orthorhombic Be3HgTe6Zn2 in Pmc21, Te-site vacancy (VTe) | ML-DD-RSH-CAM (remark: further charges may be stable) | acceptor ionization energy (0/-) 1.64 eV
SnPbS4 in I-4, F on S's site | ML-HSE06 (remark: further charges may be stable) | acceptor ionization energy (0/-) 1.37 eV
monoclinic AlRbS3 in P21/c, Al-site vacancy (VAl) | ML-HSE06 (remark: further charges may be stable) | acceptor ionization energy (0/-) 1.13 eV
orthorhombic P3S6Tm7 in Immm, S-site vacancy (VS) | ML-HSE06 (remark: further charges may be stable; 4f levels left out) | acceptor ionization energy (0/-) 1.65 eV